compound & space group & case & functional & remark & result \\
\hline
KLaSe$_{2}$ & Fd$\bar{3}$m, No. 227 & temperature: 300 & ML-r2SCAN+rVV10 & - & lattice contribution to the thermal conductivity at 300 K (directional average, single isotope per element, r2SCAN + BTE) 3.4 W/(m K) \\
Li$_{2}$Ca$_{2}$LaCu$_{9}$ & R$\bar{3}$m, No. 166 & - & ML-r²SCAN & - & estimated E$_{gap}$ 0.00 eV \\
amorphous Sb39Y33Ta28 oxynitride with 30% N & - & - & ML-r²SCAN & a learned potential made the glass & formation energy -2.17 eV per atom \\
CuGe$_{2}$Sb$_{2}$ & R$\bar{3}$m, No. 166 & - & ML-r2SCAN+rVV10 & - & bulk modulus B$_{0}$ 61 GPa \\
Li2Sc2CrSbO8 & Cm & - & ML-r2SCAN+U & - & shear modulus of elasticity 74 GPa \\
K$_{2}$AgYCl$_{6}$ & P2$_{1}$/c, No. 14 & - & ML-r2SCAN+rVV10 & - & hole effective mass 2.43 m_0 \\
amorphous As71Ti29 oxide & - & - & an ML model of a learned potential & - & density ρ 3.72 g/cm^3 \\
bilayer CdTeO$_{3}$(H$_{2}$O) & - & - & ML-r2SCAN+rVV10 & this method failed a lab check & interlayer separation energy 0.353 J m-2 \\
IrV2O7 & Cmmm & (111) surface & ML-r²SCAN & - & vacuum work function 6.53 eV \\
bilayer HfNbS$_{4}$ & - & - & ML-r2SCAN+rVV10 & this method failed a lab check & interlayer separation energy 0.325 J m-2 \\
C$_{18}$H$_{15}$Br$_{3}$PSb & R$\bar{3}$, No. 148 & - & ML-r2SCAN+rVV10 & - & hole effective mass 6.6 m_0 \\
Fm-3m TiN(100) on R-3m RbSmO2(10-14), fit 3 & - & - & ML-r2SCAN+rVV10 with HSE06 band edges & this method failed a lab check; 4f levels left out & electron injection barrier 0.93 eV \\
LaGe$_{3}$ (112) surface & Immm, No. 71 & - & ML-r²SCAN & - & surface formation energy 0.67 J m-2 \\
GeS2 & P21/c & Al on Ge's site & ML-DD-RSH-CAM & further charges may be stable & (+1/0) defect level above the top of the valence band 0.74 eV \\
LiCd2GaTe4 & I-42m & neutral Li vacancy, Li-rich & ML-r2SCAN+rVV10 & - & defect formation energy 2.44 eV \\
amorphous Se$_{22}$As$_{10}$S$_{68}$ & - & - & ML-r2SCAN+D3 & a learned potential made the glass & formation energy 0.04 eV per atom \\